ML-r2SCAN+D3 predicts that amorphous As$_{42}$Te$_{33}$Ge$_{16}$Se$_9$ (remark: a learned potential made the glass) has a formation energy of 0.08 eV atom⁻¹.
ML-r2SCAN+D3 gives amorphous Se$_{49}$As$_{30}$Ge$_{11}$Si$_{10}$ (remark: a learned potential made the glass) a formation energy of -0.13 eV atom⁻¹.
ML-r²SCAN predicts that amorphous Si$_{0.35}$Sc$_{0.34}$Al$_{0.24}$Ti$_{0.07}$O$_{1.33}$N$_{0.25}$ (remark: a learned potential made the glass) has a formation energy of -2.91 eV atom⁻¹.
ML-r2SCAN+D3 predicts that amorphous Ga23As20Se57 (remark: a learned potential made the glass) has a formation energy of -0.33 eV atom⁻¹.
ML-r2SCAN+D3 predicts that amorphous S$_{83}$Si$_{12}$Sb$_5$ (remark: a learned potential made the glass) has a formation energy of -0.19 eV atom⁻¹.
ML-r²SCAN predicts that amorphous Al53Si47 oxynitride with 28% N (remark: a learned potential made the glass) has a formation energy of -2.42 eV atom⁻¹.
ML-r²SCAN gives amorphous As93Ti7 oxynitride with 24% N (remark: a learned potential made the glass) a formation energy of -1.49 eV atom⁻¹.
ML-r²SCAN gives amorphous Si84Y12Ti4 oxynitride with 30% N (remark: a learned potential made the glass) a formation energy of -2.39 eV atom⁻¹.
ML-r²SCAN gives amorphous Mg$_{0.44}$Si$_{0.32}$Ti$_{0.24}$O$_{1.12}$N$_{0.3}$ (remark: a learned potential made the glass) a formation energy of -2.56 eV atom⁻¹.
ML-r2SCAN+D3 gives amorphous Sb$_{42}$S$_{29}$Te$_{22}$As$_7$ (remark: a learned potential made the glass) a formation energy of -0.08 eV atom⁻¹.
ML-r²SCAN predicts that amorphous SiO$_2$-TiO$_2$-Al$_2$O$_3$ (molar ratio 74.6:17.3:8.1) (remark: a learned potential made the glass) has a formation energy of -2.96 eV atom⁻¹.
ML-r²SCAN predicts that amorphous Al52Ta34Si14 oxide (remark: a learned potential made the glass) has a formation energy of -3.02 eV atom⁻¹.